Estimates for ideal, clean interfaces

According to ML-estimated r2SCAN+rVV10, Pm-3n Mo3Si(110) on Fm-3m Rb2PtCl6(110) (remark: this method failed a lab check: work of separation) has a work of separation (WoS) of 1.93 J/m^2.
At the ML-estimated r2SCAN+rVV10 level, tantalum carbide (100) on strontium nitride bromide (10-11) (remark: this method failed a lab check: work of separation) shows a work of separation (WoS) of 0.64 J/m^2.
According to ML-estimated r2SCAN+rVV10, Fm-3m Na2O(110) on P42/mnm ZnF2(100) has a work of separation (WoS) of 0.99 J/m^2.
According to ML-estimated r2SCAN+rVV10, BaAu2O4(112) on ruthenium monosilicide (110) has a work of separation (WoS) of 3.96 J/m^2.